# Machine-learning estimates for known or invented materials (not calculations)

I4/mmm Ba4Sb2O(001) on P3221 SiO2(01-11) by ML-r2SCAN+rVV10 with HSE06 band edges -> VBM of the film relative to the substrate 5.31 eV
triclinic lithium hydrogen carbonate (LiHCO3) (P-1, No. 2) by ML-HSE06 with spin-orbit coupling -> predicted energy gap 7.41 eV